# Properties predicted by machine learning for known or invented materials

## amorphous Lu0.6B0.4O1.5 on GaN
ML-r2SCAN with hybrid band edges results
remark: a learned potential made the glass; this method failed a lab check
conduction band lineup (insulator measured from the semiconductor): 2.5 eV

## calcium palladium platinum germanide Ca₂PdPt₄Ge₃ in P-4m2
ML-DFT-r2SCAN results
estimated band gap Eg: 0.0 eV

## amorphous Cd41Ti33Ge22Nb4 oxide
ML-DFT-r2SCAN results
remark: a learned potential made the glass
total dielectric constant (electronic + ionic): 17

## CrHfO₆P in P312
ML-r2SCAN+U results
E_form: -2.8 eV per atom

## La2MnAgN in P4/mmm
ML-DFT-r2SCAN results
electron-phonon resistivity at 300 K: 45 μΩ·cm

## SiO₂ with a Ti₃Pt metal gate
ML-DFT-r2SCAN results
remark: a learned potential made the glass
W_sep (unrelaxed): 2.8 J m-2

## niobium indium boride NbInB in Cmcm
ML-r2SCAN+rVV10 results
E_form: -0.5 eV per atom

## BiLiO₈Te₂ in C2/c
ML-DFT-r2SCAN results
total (electronic + ionic) dielectric constant: 24

## HfSiO₄ with a crystalline HfTaN₂ metal gate, with 7 O/nm² at the interface
ML-DFT-r2SCAN results
remark: a learned potential made the glass
W_sep (unrelaxed): 3.5 J m-2

## indium aluminum nitride InAl₇N₈ in Cm, N on the In site (N_In)
ML-DD-RSH-CAM results
remark: further charges may be stable
E(+1/0) - E_VBM: 2.8 eV

## Cs2GeTiO4 in P2/m
ML-DFT-r2SCAN results
E_form: -2.2 eV per atom

## CrP₂S₇Tl in C2
ML-DFT-r2SCAN results
hole effective mass: 3 m_e